This document contains no calculations or measurements, only machine-learned estimates of what each named method would give. Some random noise has been added.

Density functional theory with ML-r2SCAN+rVV10 puts the film-substrate work of separation (including relaxation, with the impurity remaining on the surface where it is more stable) for the Ti(0001)/niobium monoxide-type NbO(110) stack with 4.7 H atoms per square nanometre between the layers (remark: this method has passed no lab check, and failed one on pairs that react) at 4.12 J/m².
ML-r2SCAN predicts the relaxed separation work (lower of the values for leaving the impurity on the film or on the substrate) for Bi(0001)/Al-ended 211 MAX-type V2AlC(0001) with Mn impurities at 1.3e15 cm⁻² between film and substrate (remark: not checked against measurements) to be 2.10 J/m2.
Estimated work of separation after relaxation for Cu(111) on MoSi-ended Mo3Si(001) (A15 structure) with 1.2e15 atoms/cm² of Cr trapped beneath the film (remark: this method has passed no lab check, and failed one on pairs that react) (ML-r2SCAN+rVV10): 3.7 J/m2.
At the ML-r2SCAN+rVV10 level, the relaxed separation energy per unit area for the Os(0001)/B-ended aluminium diboride-type NbB2(0001) interface after the addition of 3.4e14 atoms/cm² of Al (remark: this method has passed no lab check, and failed one on pairs that react) is 2.16 J/m2.
Our ML-r2SCAN estimate of the impurity-modified work of separation for the Cu(111)/lithium niobate-type LiNbO3(11-20) interface with 4.9 O atoms per square nanometre (remark: not checked against measurements) is about 0.9 J/m2.
Based on ML-r2SCAN, the separation energy per unit area (after relaxation, impurity kept on the side that minimizes the energy) for an overlayer of Mo(110) on matlockite-type LaOCl(001) with N at 1/3 monolayer coverage at the buried interface (remark: not checked against measurements) is estimated at 0.4 J/m2.
We consider Al(001)/C54-type TiSi2(111) with 5.9 atoms of B per square nanometre between film and substrate (remark: not checked against measurements), for which the ML-r2SCAN separation energy per unit area (after relaxation, impurity kept on the side that minimizes the energy) is 2.17 J/m2.
ML-r2SCAN+rVV10 | a layer of Fe(110) on a substrate of baddeleyite-type ZrO2(001) with 5.6 atoms of Cl per square nanometre sandwiched between them (remark: this method failed a lab check: a work of adhesion's change between two substrates) | relaxed separation work (lower of the values for leaving the impurity on the film or on the substrate) | 0.3 J/m²
The table lists the ML-r2SCAN+rVV10 relaxed separation energy per unit area for an interface holding 1.0e15 Mn atoms per square centimetre between Sb(0001) and Sr-ended SrMoO3(001) (cubic perovskite structure) (remark: this method has passed no lab check, and failed one on pairs that react) as about 1.0 J/m2.
For reference, the ML-r2SCAN relaxed work of adhesion for Cu(001) on TiSi-ended Ti5Si3(10-11) (Mn5Si3 structure) with C at a dose of 1.4e15 cm^-2 trapped beneath the film (remark: not checked against measurements) is about 1.7 J/m².
If ML-r2SCAN+rVV10 is used for the W(110)/TaN-ended Ta2N(10-11) (ε-Fe2N structure) boundary decorated with P at 0.15 monolayer coverage (remark: this method has passed no lab check, and failed one on pairs that react), the resulting work of separation (relaxed separated slabs minus the joined interface, per unit area, with the impurity on its preferred side) is 3.33 J/m2.
The ML-r2SCAN relaxed film-substrate work of separation for Ag(111) in contact with TiN(110) (rock salt structure) across an interface containing H at an areal density of 11.2 nm^-2 (remark: not checked against measurements) is 0.8 J/m².
What does ML-r2SCAN+rVV10 give for the relaxed work of separation (impurity left on the energetically preferred surface) of Cu(001) deposited over O at 0.81 monolayer coverage on Al-ended V2AlC(0001) (211 MAX structure) (remark: this method has passed no lab check, and failed one on pairs that react)? 1.09 J/m².
